Machine-learning estimates, not calculations

ML-estimated HSE06 predicts that a vacancy left by a missing C atom adjacent to Te occupying one C site in 4H-SiC has a binding energy (positive if they attract) (Te_C(+2) + v_C(+1) → Te_C–v_C(+3)) of 0.68 eV.